Crystal; Space group; System; Method; Work function [eV]
Zr₃PN; Cmcm; (131) surface plane; ML-r²SCAN+rVV10; 3.5
Y₂Ta₃V₃B₈; Amm2; (111) surface plane; ML-LDA; 4.0
ZrNb₆Ga; Pm3̄; (211) surface plane; ML-r2SCAN; 3.8
Mn₆Ir₂O; P2₁/c; (001) surface plane; ML-r2SCAN; 4.3